# A fitted model's guesses for known or invented materials (not calculations)

| Formula | Symmetry | System | Method | Remark | Result |
|---|---|---|---|---|---|
| Sn₄Si₂AsSe₂N₅(1 0 1̄) surface | P1, No. 1 | - | ML-r2SCAN+rVV10 | - | surface energy 0.80 J/m² |
| LiMnB2O5 | P21/c | - | ML-r2SCAN+U and HSE06 | - | ε_inf 3.32 |
| Pt/N-terminated diamond(110) interface | - | - | ML-DFT (r2SCAN) | - | γ_int 5.06 J/m² |
| cubic CaO(100)/monoclinic MgWO₄(110) interface | - | - | ML-r2SCAN+rVV10 with HSE06 band edges | - | valence band step from the substrate to the film 2.00 eV |
| amorphous Zr89Al6La5 oxide | - | - | ML-DFT (r2SCAN) | a learned potential made the glass | DC dielectric constant 23.4 |
| Al₀.₀₆₂₅Ga₀.₉₃₇₅As₀.₅P₀.₃₇₅Sb₀.₁₂₅/AlAs grown on GaAs(001) | - | - | ML-HSE06 + SOC | this method failed a lab check | conduction band step from the first layer to the second layer -0.14 eV |
| Cr₃Ga/AlGaSb₂(001) interface | - | - | ML-r2SCAN with HSE06 band edges | this method failed a lab check | electron barrier height 0.55 eV |
| P2/c YTaO4(010) on P-6m2 InSe(0001) | - | - | ML-r2SCAN+rVV10 with HSE06 band edges | - | valence band step from the substrate to the film -2.94 eV |
| Gd₁₂In₁₂O₃₅ | Pm, No. 6 | - | ML-DFT (r2SCAN) | - | incompressibility 153 GPa |
| NaMo₂O₂I₆ bilayer | - | - | ML-r2SCAN+rVV10 | this method failed a lab check | W_sep 0.245 J/m² |
| GaNb₃N₆(1 0 0) surface | Pnma, No. 62 | - | ML-DFT (r2SCAN) | - | IP 5.93 eV |
| Au₄In₃ | I4/mmm, No. 139 | neutral gold vacancy (V_{Au}), Au-rich | ML-DFT (r2SCAN) | - | defect formation energy 0.28 eV |
| AlNi₁₂Mo₈Ir₃ | P6₃/mmc, No. 194 | - | ML-DFT (r2SCAN) | - | plasma energy 2.48 eV |
| KRbMg6Zn2F18 | P212121 | - | ML-DFT (r2SCAN) | - | effective mass of holes 24.4 m₀ |
| rutile-type RuO₂(100)/hexagonal AuSn(0001) interface | - | - | ML-r2SCAN+rVV10 | this method failed a lab check | ideal work of separation 1.45 J/m² |
| Ca₄V₂O₉(0 1 1) surface | P2₁/c, No. 14 | from the bulk band edges | ML-r2SCAN+U | - | IP 6.20 eV |
| Hf₂Ga/ZnSe(110) interface | - | - | ML-r2SCAN with HSE06 band edges | this method failed a lab check | electron barrier height 0.55 eV |
| Zr₃Co₇NiGe₆(1 0 0) surface | Pm, No. 6 | - | ML-DFT (r2SCAN) | - | surface energy 1.88 J/m² |
| RuB₂/AlN(0001̄) interface | - | - | ML-r2SCAN with HSE06 band edges | this method failed a lab check | electron barrier height 1.79 eV |
| Y₂CoFeO₆ | P2₁/c, No. 14 | - | ML-r2SCAN+U | - | average linear thermal expansion coefficient at 300 K 7.8 ppm/K |
| cubic Cu₃TaSe₄(100)/cubic C(111) interface | - | - | ML-r2SCAN+rVV10 with HSE06 band edges | - | valence band step from the substrate to the film 0.90 eV |
| bcc gallium | Im3̄m, No. 229 | dilute Ru impurity | ML-DFT (r2SCAN) | - | enthalpy of solution from the pure element -0.69 eV |
| Fe3Pt4Ge | P4/mmm | (111) surface | ML-DFT (r2SCAN) | - | surface energy 1.65 J/m² |
| ZrPd₉ | C2/m, No. 12 | - | ML-DFT (r2SCAN) | - | plasma energy 3.96 eV |